Machine-learning estimates, not calculations

| Crystal | Space group | Case | Theory | Result |
|---|---|---|---|---|
| wurtzite AlN | - | first-neighbour pair formed by the C-on-N substitution and As on the Al sublattice | ML-predicted HSE06 | binding energy (positive if they attract) (between neutral defects) 3.23 eV |
| HfZrO4 | Pc | Na on Zr's site next to Te on O's site, an ordered alloy | surrogate HSE06 | fixed-charge binding energy (q = -1) 2.28 eV |
| 2H-WSe2 | P63/mmc | B-on-W substitution paired with Mo occupying one W site at nearest-neighbour distance | ML-predicted HSE06 | binding energy (attraction positive) for B_W(-3) + Mo_W(0) → B_W–Mo_W(-3) -0.16 eV |
| zinc-blende GaAs | - | complex of tellurium in place of one arsenic atom and a zirconium atom occupying a gallium site | ML-HSE06 | binding energy (positive if they attract) (Te_As(+1) + Zr_Ga(+1) + 2 e⁻ → Te_As–Zr_Ga(0)) -0.04 eV |
| wurtzite GaN | P63mc | P at a Ga site next to an extra, interstitial Li atom | ML-estimated HSE06 | binding energy (positive if they attract) (between neutral defects) 0.58 eV |
| β-Ga2O3 | C2/m | one Mo atom in place of a host Ga atom and a single Y atom replacing Ga on neighbouring sites | estimated HSE06 | binding energy of the complex formed via Mo_Ga(+1) + Y_Ga(0) → Mo_Ga–Y_Ga(+1) 0.06 eV |
| Si2N2O | Cmc21 | Sr_Si substitutional defect and B occupying one Si site on neighbouring sites | estimated HSE06 | binding energy evaluated at the conduction band's bottom -0.85 eV |
| 4H-SiC | - | Be_C-Ti_Si pair | ML-estimated HSE06 | complex binding energy for total charge 0 0.86 eV |
| monoclinic ZrO2 | - | Zn_Zr substitution beside Nb in place of one Zr atom | estimated HSE06 | binding energy with the Fermi level at mid-gap 0.63 eV |
| diamond | - | P on C's site next to interstitial H | ML-predicted HSE06 | binding energy for P_C(+1) + H_i(+1) → P_C–H_i(+2) -1.22 eV |
| A-La2O3 | - | F_i defect with substitutional Ga on the O site as its nearest neighbour | surrogate HSE06 | binding energy of the -3 complex 0.3 eV |
| InGaZnO4 | P2/m | extra F atom between lattice sites with a single Sc atom replacing Zn as its nearest neighbour, an ordered alloy | ML-predicted HSE06 | binding energy (positive if they attract) (Sc_Zn(+1) + F_i(+1) → Sc_Zn–F_i(+2)) -0.03 eV |
| MgO | Fm-3m | complex of phosphorus substituting for oxygen and selenium replacing an oxygen atom | ML-HSE06 | binding energy in the neutral charge state 0.55 eV |
| cubic Y2O3 | Ia-3 | nearest-neighbor pair of a Nb_Y substitution and Hf replacing an Y atom | surrogate HSE06 | fixed-charge binding energy (q = +1) 0.15 eV |
| bixbyite In2O3 | - | Ca_In-N_O complex | surrogate HSE06 | binding energy evaluated at mid-gap 1.83 eV |
| SiGe, ordered as zinc blende (the real alloy is random) | - | 1NN complex of the B_Si substitutional defect with the C-on-Ge substitution | ML-estimated HSE06 | Fermi-level-dependent binding energy at the conduction band's bottom -0.48 eV |
| bulk 2H-MoS2 | - | one As atom in place of a host Mo atom as a nearest neighbour of Mo on the S sublattice | estimated HSE06 | neutral complex dissociation energy 1.56 eV |
| h-BN | P63/mmc | extra, interstitial H atom beside La substituting for B | ML-estimated HSE06 | neutral complex dissociation energy 2.12 eV |
| hafnon, HfSiO4 | - | complex of substitutional Na on the Hf site and one F atom in place of a host O atom at nearest-neighbour separation | estimated HSE06 | Fermi-level-dependent binding energy at the valence band's top 0.36 eV |
| corundum (Al2O3) | - | nearest-neighbor pair of Fe substituting for Al and Cd on the Al site | ML-HSE06 | binding energy of the +1 complex 0.7 eV |